Estimated by a model fitted to DFT

Q: What does estimated HSE give for a defect pair of a Cu interstitial defect and a Cl interstitial defect (Cu_i–Cl_i) in wurtzite GaN [#186]?
A: The association energy for Cl_i′ + Cu_i• ⇌ (Cl_i–Cu_i)× (> 0 is attractive) is 1.06 eV.

Q: What does ML-HSE give for a defect pair of a N interstitial defect and Mg on the Si site (N_i–Mg_Si) in beta-SiC?
A: The association energy for E_F = E_v + E_g/2 (> 0 is attractive) is 2.05 eV.

Q: What does ML-predicted HSE give for Be on W's site next to interstitial H in 2H-WSe2 [P63/mmc]?
A: The association energy for Be_W′′ + H_i• ⇌ (Be_W–H_i)′ (> 0 is attractive) is 1.36 eV.

Q: What does ML-estimated HSE give for a defect pair of a Cr interstitial defect and Re on the Zn site (Cr_i–Re_Zn) in B4 ZnO?
A: The association energy for Re_Zn••• + Cr_i•• ⇌ (Re_Zn–Cr_i)••••• (> 0 is attractive) is -2.33 eV.

Task: estimate the surrogate HSE result for a defect pair of Cu on the Si site and Br on the Si site (Cu_Si–Br_Si) in zinc-blende SiGe (ordered alloy).
Answer: association energy for Br_Si• + Cu_Si× ⇌ (Br_Si–Cu_Si)• (> 0 is attractive) 1.27 eV

Task: estimate the estimated HSE result for a defect pair of an O interstitial and Ba on the Hf site (O_i–Ba_Hf) in monoclinic HfO2 [#14].
Answer: association energy for E_F = E_v + E_g/2 (> 0 is attractive) 0.25 eV

Q: What does ML-predicted HSE give for a defect pair of N on the O site and Fe on the Al site (N_O–Fe_Al) in corundum (Al2O3)?
A: The association energy for Fe_Al′ + N_O′ ⇌ (Fe_Al–N_O)′′ (> 0 is attractive) is -0.51 eV.

Task: estimate the ML-estimated HSE result for a defect pair of Sr on the Cu site and Sc on the Cu site (Sr_Cu–Sc_Cu) in cuprite Cu2O.
Answer: association energy for p-type limit, E_F = E_v (> 0 is attractive) -1.26 eV

Q: What does estimated HSE give for a defect pair of Mg on the Ge site and As on the O site (Mg_Ge–As_O) in alpha-quartz GeO2 [#152]?
A: The association energy for As_O• + Mg_Ge′ ⇌ (As_O–Mg_Ge)× (> 0 is attractive) is 3.57 eV.

Task: estimate the ML-estimated HSE result for a defect pair of Ta on the Sc site and Re on the Sc site (Ta_Sc–Re_Sc) in bixbyite Sc2O3.
Answer: association energy for Re_Sc′ + Ta_Sc× ⇌ (Re_Sc–Ta_Sc)′ (> 0 is attractive) 0.94 eV

Task: estimate the ML-HSE result for interstitial Ni next to interstitial Ni in wurtzite AlN [P63mc].
Answer: association energy for Ni_i• + Ni_i•• ⇌ (Ni_i–Ni_i)••• (> 0 is attractive) -0.99 eV

Task: estimate the ML-estimated HSE result for a defect pair of Sr on the Zr site and Be on the Zr site (Sr_Zr–Be_Zr) in baddeleyite (ZrO2).
Answer: association energy for Be_Zr× + Sr_Zr′′ ⇌ (Be_Zr–Sr_Zr)′′ (> 0 is attractive) 1.71 eV

Q: What does ML-predicted HSE give for Ga on B's site next to interstitial N in cubic BAs [F-43m]?
A: The association energy for Ga_B× + N_i• ⇌ (Ga_B–N_i)• (> 0 is attractive) is 0.19 eV.

Q: What does ML-estimated HSE give for a defect pair of a Cr interstitial defect and W on the Ga site (Cr_i–W_Ga) in beta-Ga2O3 [#12]?
A: The association energy for W_Ga•• + Cr_i•• ⇌ (W_Ga–Cr_i)•••• (> 0 is attractive) is -1.29 eV.

Q: What does ML-predicted HSE give for a defect pair of a N interstitial defect and a Li interstitial defect (N_i–Li_i) in Si-I?
A: The association energy for E_F = E_v + E_g/2 (> 0 is attractive) is 1.08 eV.

Q: What does ML-predicted HSE give for a defect pair of a Na interstitial defect and a B antisite on the N site (Na_i–B_N) in h-BN [#194]?
A: The association energy for neutral pair from neutral constituents (> 0 is attractive) is 3.45 eV.